Estimates for ideal, clean interfaces

According to ML-estimated r²SCAN+rVV10, TiRu(100) [Pm-3m] on a ZrGe2(010) [Cmcm] substrate has a work per unit area to separate the interface into two free surfaces of 4.3 J m⁻². At the ML-estimated r²SCAN+rVV10 level, TiSi2(010) [Fddd] on a TaIr3(111) [Pm-3m] substrate shows a work per unit area to separate the interface into two free surfaces of 4.5 J m⁻². At the ML-estimated r²SCAN+rVV10 level, Cmcm CrB(021) on P6/mmm TaB2(10-11) shows a work per unit area to separate the interface into two free surfaces of 5.2 J m⁻². At the ML-estimated r²SCAN+rVV10 level, YPt3(100) [Pm-3m] on a TiN(100) [Fm-3m] substrate shows a work per unit area to separate the interface into two free surfaces of 2.9 J m⁻². According to ML-estimated r²SCAN+rVV10, P-62m CaAgAs(10-10) on Pmn21 Ag3PS4(100) has a work per unit area to separate the interface into two free surfaces of 1.4 J m⁻². At the ML-estimated r²SCAN+rVV10 level, I4/mmm Pt2Si(112) on Pm-3m RuAl(110) shows a work per unit area to separate the interface into two free surfaces of 3.6 J m⁻². At the ML-estimated r²SCAN+rVV10 level, a Sr(111)/TiSi2(001) (C49 structure) stack (remark: this method has passed no lab check, and failed one on pairs that react) shows a reversible work per unit area to separate the interface into two free surfaces of 1.5 J m⁻². According to ML-estimated r²SCAN+rVV10, Mn2Au(110) [I4/mmm] on a BaSiO3(001) [P2_12_12_1] substrate (remark: this method failed a lab check: work of separation) has a work per unit area to separate the interface into two free surfaces of 0.7 J m⁻². According to ML-estimated r²SCAN+rVV10, YPt2(100) [Fd-3m] on a SrGa4(112) [I4/mmm] substrate has a work per unit area to separate the interface into two free surfaces of 2.3 J m⁻². At the ML-estimated r²SCAN+rVV10 level, Fm-3m Ag(111) on P63/mmc SrAgP(0001) (remark: this method failed a lab check: work of separation) shows a work per unit area to separate the interface into two free surfaces of 1.2 J m⁻². According to ML-estimated r²SCAN+rVV10, Nb3Si(100) [P4_2/n] on a BaGeF6(10-10) [R-3m] substrate (remark: this method failed a lab check: work of separation) has a work per unit area to separate the interface into two free surfaces of 1.2 J m⁻². According to ML-estimated r²SCAN+rVV10, P63mc GaN(11-20) on Immm Na2PtO2(001) has a work per unit area to separate the interface into two free surfaces of 0.9 J m⁻². At the ML-estimated r²SCAN+rVV10 level, YSi(001) [Cmcm] on a Zr(0001) [P6_3/mmc] substrate shows a work per unit area to separate the interface into two free surfaces of 2.7 J m⁻². At the ML-estimated r²SCAN+rVV10 level, CuRhO2(10-11) [R-3m] on a CuSbS2(001) [Pnma] substrate shows a work per unit area to separate the interface into two free surfaces of 1.2 J m⁻². According to ML-estimated r²SCAN+rVV10, TmTl(100) [Pm-3m] on a Si3N4(10-10) [P6_3/m] substrate (remark: this method failed a lab check: work of separation) has a work per unit area to separate the interface into two free surfaces of 3.4 J m⁻². At the ML-estimated r²SCAN+rVV10 level, Cmc21 BaMgF4(010) on Pnma Sr3SiO(001) shows a work per unit area to separate the interface into two free surfaces of 0.6 J m⁻².